Estimates from a network trained on simulations for known or invented materials.

Q: What does ML-HSEsol give for Hf3Mn3Sb4 (No. 220)?
A: The estimated energy gap is 0.0 eV.

Task: estimate the ML-DD-RSH-CAM result for Be36(ZrPN)(ZrN2)35 (Fmm2).
Answer: estimated energy gap 1.9 eV